Estimates, from a fitted model

For each compound: ML-estimated C11 [gigapascals]; ML-estimated bulk modulus K [GPa]
Ca0.9Mn0.1O2H2 99 38
Al(IO3)3 84 37
Cs6AlAs3 27.6 18
Co1.91Ni0.09O3 339 210
FI4Ta 23.4 13
gadolinium monoxide (Fm-3m, no. 225) 304 150
Ga13Gd 105 69
Li5As2O10Br 89 55
S0.9Fe0.1 29.0 14
cesium zinc trifluoride 81 43
Ge0.99Al0.01 (R-3m, no. 166) 116 70
HoMn6La6 65 43
Rb2MgZrNb2F18 52 21
Ir0.2Ne0.8 13.5 7.7
Ba3HoCrO6 175 110
Mn23Al23Ru54 318 220
cobalt(III) chloride 43.8 23
Mo7Ir 481 290
NbTiMo 261 180
AlSi2 (P6222, no. 180) 158 90
W5Ge3 415 260
SmCoSbO 179 100
K0.9Cs0.1ZnF3 129 76
AlYb3 44.8 28